Estimates, from a fitted model

IIRC the ML-estimated Debye characteristic temperature of PSnS is around 210 K.
Update: Fe2LiRbSi4O12 ML-estimated volume per atom is 11.8 Å³.